Calculated results with some random noise added

h-BN (P63/mmc), Mg on B's site next to a vacancy of B | approximate hybrid DFT (HSE06) (remark: Mg_B–v_B(+1) can rearrange into a lower defect; Mg_B–v_B can rearrange into a lower defect; v_B can rearrange into a lower defect) | binding energy (positive if they attract) (Mg_B(+1) + v_B(0) → Mg_B–v_B(+1)) 3.2 eV
baddeleyite-type hafnium(IV) oxide, pair made of copper in an interstitial position and substitutional nitrogen on the oxygen site (Cu_{i}–N_{O}) | approximate hybrid DFT (HSE06) | binding energy (positive if they attract) (N_O(-1) + Cu_i(+1) → N_O–Cu_i(0)) 1.05 eV
beta-Si3N4 (P63/m), Si on N's site next to a vacancy of N | approximate hybrid DFT (HSE06) | binding energy (positive if they attract) (Si_N(-1) + v_N(-1) → Si_N–v_N(-2)) 1.32 eV
sapphire (aluminum(III) oxide), pair made of substitutional silicon on the aluminum site and substitutional magnesium on the aluminum site (Si_{Al}–Mg_{Al}) | approximate hybrid DFT (HSE06) | binding energy (positive if they attract) (Mg_Al(-1) + Si_Al(+1) → Mg_Al–Si_Al(0)) 0.74 eV
3C-carborundum (F-43m), pair made of carbon on the silicon site and substitutional aluminum on the silicon site (C_{Si}–Al_{Si}) | approximate hybrid DFT (HSE06) | binding energy (positive if they attract) (Fermi level at the conduction band's bottom) 0.08 eV
HfSiO4 (I41/amd), Al on Si's site next to a vacancy of O | approximate hybrid DFT (HSE06) | binding energy (positive if they attract) (Al_Si(-1) + v_O(+1) → Al_Si–v_O(0)) 1.14 eV
α-quartz silicon(IV) oxide (P3221), pair made of lithium in an interstitial position and substitutional carbon on the oxygen site (Li_{i}–C_{O}) | approximate hybrid DFT (HSE06) | binding energy (positive if they attract) (C_O(-2) + Li_i(+1) → C_O–Li_i(-1)) 3.25 eV
wurtzite AlN (P63mc), C on N's site next to C on N's site | approximate hybrid DFT (HSE06) | binding energy (positive if they attract) (between neutral defects) 0.48 eV
zinc-blende InP (F-43m), Sn on In's site next to Zn on In's site | approximate hybrid DFT (HSE06) | binding energy (positive if they attract) (Fermi level at the valence band's top) 0.19 eV
wurtzite gallium mononitride, pair made of substitutional silicon on the gallium site and substitutional manganese on the gallium site (Si_{Ga}–Mn_{Ga}) | approximate hybrid DFT (HSE06) | binding energy (positive if they attract) (Mn_Ga(0) + Si_Ga(+1) → Mn_Ga–Si_Ga(+1)) 0.06 eV
monoclinic ordered Hf0.5Zr0.5O2 (Pc), pair made of substitutional silicon on the hafnium site and substitutional aluminum on the zirconium site (Si_{Hf}–Al_{Zr}), long-range-ordered alloy | approximate hybrid DFT (HSE06) (remark: the host may rearrange around Al_Zr–Si_Hf(+1)) | binding energy (positive if they attract) (Al_Zr(0) + Si_Hf(+1) → Al_Zr–Si_Hf(+1)) 0.41 eV
wurtzite zinc monoxide (P63mc), pair made of substitutional sulfur on the oxygen site and substitutional copper on the zinc site (S_{O}–Cu_{Zn}) | approximate hybrid DFT (HSE06) (remark: Cu_Zn–S_O(+4) may not be converged; Cu_Zn–S_O can rearrange into a lower defect; the host may rearrange around S_O(+2)) | binding energy (positive if they attract) (Cu_Zn(+1) + S_O(+2) + h⁺ → Cu_Zn–S_O(+4)) 0.97 eV
zinc-blende gallium monoarsenide (F-43m), pair made of substitutional zinc on the gallium site and substitutional nitrogen on the arsenic site (Zn_{Ga}–N_{As}) | approximate hybrid DFT (HSE06) | binding energy (positive if they attract) (Fermi level at the valence band's top) 0.32 eV
elemental silicon-I, pair made of substitutional nitrogen and substitutional gallium (N_{Si}–Ga_{Si}) | approximate hybrid DFT (HSE06) | binding energy (positive if they attract) (between neutral defects) 1.69 eV